# Approximate values from a learned model for real and hypothetical materials (not simulated directly)

[ML-r²SCAN+rVV10 with HSE06 band edges] monoclinic In2Ge2O7(010)/cuprite Cu2O(111) heterojunction: valence offset (film less substrate) = -2.6 eV
[ML-r²SCAN+rVV10 with HSE06 band edges] tetragonal BaMoO4(101)/cubic BeS(111)A heterojunction, fit 3: valence offset (film less substrate) = -3.0 eV
[ML-r²SCAN+rVV10 with HSE06 band edges] trigonal MgCl2(0001)/tetragonal BaSrTi2O6(100) [perovskite (110)] heterojunction: valence offset (film less substrate) = -2.0 eV
[ML-r²SCAN+rVV10 with HSE06 band edges] I41/amd ZrSiO4(110) on P63mc ZnO(11-20): valence offset (film less substrate) = -1.5 eV
[ML-r²SCAN+rVV10 with HSE06 band edges] orthorhombic Sr3Sn2O7(100)/monoclinic Te2O5(100) heterojunction: valence offset (film less substrate) = 1.1 eV
[ML-r²SCAN+rVV10 with HSE06 band edges] hexagonal GdInO3(11-20)/hexagonal AlN(10-10) heterojunction (remark: 4f levels left out): valence offset (film less substrate) = -0.9 eV
[ML-r²SCAN+rVV10 with HSE06 band edges] P63/mmc MoSe2(0001) on Fm-3m Cs2PbCl6(110): valence offset (film less substrate) = 2.2 eV
[ML-r²SCAN+rVV10 with HSE06 band edges] rhombohedral RbNdS2(10-14)/orthorhombic YF3(111) heterojunction (remark: 4f levels left out): valence offset (film less substrate) = 4.8 eV
[ML-r²SCAN+rVV10 with HSE06 band edges] cubic La2Hf2O7(110)/tetragonal Pb2ZrTiO6(110) [perovskite (100)] heterojunction: valence offset (film less substrate) = -1.0 eV
[ML-r²SCAN+rVV10 with HSE06 band edges] R-3m B6P(10-11) on F-43m InP(100): valence offset (film less substrate) = -0.8 eV
[ML-r²SCAN+rVV10 with HSE06 band edges] I-42d CdGeAs2(110) on F-43m ZnSe(110): valence offset (film less substrate) = 1.0 eV
[ML-r²SCAN+rVV10 with HSE06 band edges] P63mc InN(0001)A on F-43m AlP(110): valence offset (film less substrate) = -0.1 eV
[ML-r²SCAN+rVV10 with HSE06 band edges] cubic GeTe(111)/cubic Rb2SnCl6(100) heterojunction: valence offset (film less substrate) = 2.9 eV
[ML-r²SCAN+rVV10 with HSE06 band edges] monoclinic Bi2In4S9(101)/hexagonal ZnO(10-10) heterojunction: valence offset (film less substrate) = 0.7 eV
[ML-r²SCAN+rVV10 with HSE06 band edges] cubic MgAl2O4(100)/tetragonal ZnGa2S4(100) heterojunction: valence offset (film less substrate) = -2.3 eV
[ML-r²SCAN+rVV10 with HSE06 band edges] monoclinic HfSe3(10-1)/orthorhombic V2MoO8(010) heterojunction: valence offset (film less substrate) = 1.9 eV
[ML-r²SCAN+rVV10 with HSE06 band edges] Fm-3m NaBr(100) on Fm-3m Li2Se(110): valence offset (film less substrate) = -1.8 eV
[ML-r²SCAN+rVV10 with HSE06 band edges] InSe(0001) (P-6m2)/fluorite CaF2(111) heterojunction: valence offset (film less substrate) = 4.0 eV
[ML-r²SCAN+rVV10 with HSE06 band edges] orthorhombic SnS(100)/orthorhombic LaFeO3(100) heterojunction: valence offset (film less substrate) = 2.2 eV
[ML-r²SCAN+rVV10 with HSE06 band edges] rhombohedral MgTiO3(0001)/cubic Ge(100) heterojunction: valence offset (film less substrate) = -4.1 eV
[ML-r²SCAN+rVV10 with HSE06 band edges] hexagonal MoSe2(0001)/tetragonal SrCu2O2(100) heterojunction: valence offset (film less substrate) = -0.1 eV
[ML-r²SCAN+rVV10 with HSE06 band edges] zinc-blende ZnTe(110)/tetragonal Cu2ZnSnSe4(001) heterojunction: valence offset (film less substrate) = -0.1 eV
[ML-r²SCAN+rVV10 with HSE06 band edges] half-Heusler DyNiSb(100)/orthorhombic Sr2In2O5(100) heterojunction (remark: 4f levels left out): valence offset (film less substrate) = 1.6 eV
[ML-r²SCAN+rVV10 with HSE06 band edges] cubic Ar(100)/cubic AgCl(100) heterojunction: valence offset (film less substrate) = -5.0 eV